# Predictions of a model fitted to DFT for possibly hypothetical materials (not calculations)

## V4Cr2Ge5 (Ibam), (110) surface
ML-r2SCAN results
surface energy: 1.44 J/m2

## Ti2B (Fddd), (100) face
ML-r2SCAN results
work function: 3.96 eV

## GaAs0.5P0.375Sb0.125–Ge heterointerface, (001) orientation, at the in-plane lattice constant of Ge
ML-HSE06 + SOC results
remark: this method failed a lab check
hole barrier from the first layer into the second: -0.48 eV

## La2CuS4 (P21/c)
ML-r2SCAN results
shear modulus: 27.4 GPa

## LiCaV2Bi2O9 (Fmm2), Ca migration by the vacancy mechanism, charge: 2, path: the easiest
ML-r²SCAN+rVV10 on a learned potential's paths results
migration barrier: 2.59 eV

## ThFeSi2Au3Se8 (P3m1)
ML-r²SCAN+rVV10 results
mean electron mass: 3.0 m_e

## Be2B2O5 (Cc)
ML-r2SCAN results
remark: without LO-TO splitting
top optical phonon: 1216 cm-1

## MgBe2P2O8 (Cm), absolute temperature 300 K
ML-r²SCAN+U results
isotopically pure lattice thermal conductivity: 11.0 W/(m K)